Estimated by a model fitted to DFT

{"compound": "rutile GeO2", "space_group": "P42/mnm", "system": "Zr-on-Ge substitution in the first coordination shell of In at a site normally held by Ge", "method": "ML-HSE06", "remark": "shallow levels aren't counted", "0/-1 level relative to the VBM [eV]": 0.38}
{"compound": "Y2O3", "space_group": "Ia-3", "system": "Cl migration by the interstitial mechanism, bixbyite, charge -1", "method": "ML-predicted r2SCAN", "hopping barrier for long-range diffusion [eV]": 1.58}
{"compound": "Al2O3", "system": "interstitially diffusing Cr carrying total charge 0, corundum", "method": "ML-estimated HSE06", "rate-limiting migration barrier [eV]": 2.92}
{"compound": "HfSiO4", "space_group": "I41/amd", "system": "N hopping via vacancies, zircon-type, on O's site, paired with a vacancy of O, charge +3", "method": "ML-r2SCAN", "rate-limiting migration barrier [eV]": 2.16}
{"compound": "β-Ga2O3", "system": "Fe on Ga's site next to Y on Ga's site", "method": "ML-estimated HSE06", "remark": "shallow levels aren't counted", "0/-1 level relative to the VBM [eV]": 3.74}
{"compound": "rhombohedral LaAlO3", "system": "Li in place of one Al atom next to Ti replacing a La atom", "method": "ML-estimated HSE06", "binding energy (positive if they attract) (Li_Al(+1) + Ti_La(+1) → Li_Al–Ti_La(+2)) [eV]": 0.63}
{"compound": "orthorhombic Si2N2O", "system": "interstitial W atom in the 0 charge state", "method": "ML-estimated HSE06", "hopping barrier for long-range diffusion [eV]": 1.01}
{"compound": "monoclinic HfO2", "system": "Al_Hf-Fe_i complex", "method": "ML-estimated HSE06", "remark": "shallow levels aren't counted", "position of the +2/+1 level above the VBM [eV]": 2.2}
{"compound": "SiC", "system": "Mg interstitial with charge +2, 3C", "method": "estimated HSE06", "migration barrier [eV]": 2.56}
{"compound": "In0.5Ga0.5As, with In and Ga in alternate (001) planes (the real alloy is mostly random)", "system": "Ge_In substitution beside Ag in place of one In atom", "method": "ML-HSE06", "remark": "shallow levels aren't counted", "ε(0/-1) − E_V [eV]": 0.19}
{"compound": "β-Si3N4", "system": "+2 state of Ba_i", "method": "estimated r2SCAN", "kinetic barrier to long-range diffusion [eV]": 0.22}
{"compound": "zinc-blende BAs", "system": "complex of C replacing an As atom and a Cl interstitial", "method": "ML-HSE06", "pair binding energy at total charge 0 [eV]": 1.56}
{"compound": "Pt", "space_group": "Fm-3m", "system": "Nb hopping via vacancies, fcc, on Pt's site, paired with a vacancy of Pt", "method": "estimated r2SCAN", "migration energy [eV]": 1.4}
{"compound": "hexagonal La2O3", "space_group": "P-3m1", "system": "In_La-Sn_La pair", "method": "surrogate HSE06", "energy lowering upon pairing, In_La(0) + Sn_La(-1) → In_La–Sn_La(-1) [eV]": 0.19}
{"compound": "diamond", "system": "B on C's site next to Ga on C's site", "method": "ML-estimated HSE06", "binding energy (positive if they attract) (between neutral defects) [eV]": 2.39}
{"compound": "zinc-blende GaP", "system": "V_P defect paired with La at a site normally held by Ga at nearest-neighbour distance", "method": "surrogate HSE06", "remark": "shallow levels aren't counted", "distance of the +3/+1 level below the conduction band [eV]": 2.13}